## yttrium orthosilicate (C2/c, monoclinic), (111) surface
ML-DFT-r2SCAN results
height of occupied surface states above the valence-band maximum (VBM): 0.252 eV

## MnNiF4 (I41md)
ML-r2SCAN+U results
Curie-Weiss temperature θCW: -92 K

## Ba3FeNb2S9 (P-1)
ML-r2SCAN+U results
volume dependence of the magnetic moment, ∂ln m/∂ln V: 0.13

## Sn2GaInCa6Te6 (P1, triclinic)
ML-r2SCAN+rVV10 results
DFT+SOC formation energy: -1.28 eV atom⁻¹

## BiGa2Sb (P-4m2, tetragonal)
ML-r2SCAN+rVV10 results
DFT+SOC formation energy: -0.05 eV atom⁻¹

## Cu6BiO8I (Fm-3m, cubic)
ML-DFT-r2SCAN results
unscreened free-carrier plasma energy ħω_p: 1.36 eV

## Sr3CaO4 (Cmmm, orthorhombic)
ML-DFT-r2SCAN results
elastic modulus c44: 61.3 GPa

## SrGa4O7 (C2/c), (110) surface
ML-DFT-r2SCAN results
predicted surface band gap: 2.56 eV